Values estimated by a neural network for materials that may not exist.

YSc3MnNi [R3]
functional: ML-r2SCAN
lowest plasma frequency: 1.36 eV

Ti12Co13Pd45Pt2 [P4/mmm]
functional: ML-r2SCAN
lowest plasma frequency: 1.89 eV

vanadium trialuminide [Immm]
functional: ML-r2SCAN
lowest plasma frequency: 1.15 eV

ZnRu9Ge2 [P4/mmm]
functional: ML-r2SCAN
lowest plasma frequency: 3.45 eV

CrCo5O6 [Cmmm]
functional: ML-r2SCAN
lowest plasma frequency: 0.75 eV

Fe3Ni6Ga [P21/m]
functional: ML-r2SCAN
lowest plasma frequency: 4.51 eV

Fe2Pt7 [P-62m]
functional: ML-r2SCAN
lowest plasma frequency: 3.90 eV

Rh5Ta2Sb [Pbam]
functional: ML-r2SCAN
lowest plasma frequency: 1.91 eV

CoV3Ga2 [P4/mmm]
functional: ML-r2SCAN
lowest plasma frequency: 1.53 eV

Zr3Au2Al [P4/mmm]
functional: ML-r2SCAN
lowest plasma frequency: 3.49 eV

La3Al2Zn4Cu4Rh [R-3m]
functional: ML-r2SCAN
lowest plasma frequency: 2.89 eV

Sc2Ni9Ga [P4/mmm]
functional: ML-r2SCAN
lowest plasma frequency: 2.62 eV

Ti4GeBi [P4/mcc]
functional: ML-r2SCAN
lowest plasma frequency: 1.78 eV

CeSr2Si2 [P4/mmm]
functional: ML-r2SCAN
lowest plasma frequency: 0.75 eV

Y4MnIn6Ni8Ir2 [P-4m2]
functional: ML-r2SCAN
lowest plasma frequency: 2.08 eV

Zr2PPdRh2 [I-4m2]
functional: ML-r2SCAN
lowest plasma frequency: 2.74 eV

CaPdAl5 [P4/mmm]
functional: ML-r2SCAN
lowest plasma frequency: 4.16 eV

Ba2PdAuAl4 [Amm2]
functional: ML-r2SCAN
lowest plasma frequency: 3.00 eV

Li2La15AlFe2Pd4 [P4/mmm]
functional: ML-r2SCAN
lowest plasma frequency: 1.49 eV

CaLaAl [R-3m]
functional: ML-r2SCAN
lowest plasma frequency: 0.73 eV

Sc2Ga8Cu2Rh4W3 [P4/mmm]
functional: ML-r2SCAN
lowest plasma frequency: 2.47 eV

BaAlMn3 [C2/m]
functional: ML-r2SCAN
lowest plasma frequency: 0.98 eV

Ag2Au [Immm]
functional: ML-r2SCAN
lowest plasma frequency: 7.95 eV

Rh2GaP [P21/c]
functional: ML-r2SCAN
lowest plasma frequency: 2.68 eV

AgIn2Se4 [I-4]
functional: ML-r²SCAN+rVV10
lowest plasma frequency: 2.10 eV

La4C2TeSb [P-6m2]
functional: ML-r2SCAN
lowest plasma frequency: 0.58 eV

ZnIn5Cu3Rh3 [P3m1]
functional: ML-r2SCAN
lowest plasma frequency: 4.21 eV

Sc5In2Ge3Pd10 [P4/mmm]
functional: ML-r2SCAN
lowest plasma frequency: 3.58 eV

Ba3Ho2Ge3 [Cmcm]
functional: ML-r2SCAN
lowest plasma frequency: 0.51 eV

YZn3FeNi [P3m1]
functional: ML-r2SCAN
lowest plasma frequency: 2.23 eV

Zn5Ag2PtAu3 [P-3m1]
functional: ML-r2SCAN
lowest plasma frequency: 6.84 eV

Cu4As [I4/m]
functional: ML-r2SCAN
lowest plasma frequency: 5.68 eV